Values estimated by a neural network for materials that may not exist:

We ran ML-r2SCAN meta-GGA on the (100) surface of ScSeP2 [I41/amd] and found that its surface energy is 0.35 J/m².
We ran ML-r2SCAN+rVV10 with HSE06 band edges on Pnma Cr3C2(001) on Imma NiFe2O4(100) [spinel (110)] (remark: this method failed a lab check) and found that its φ_Bn is 1.00 eV.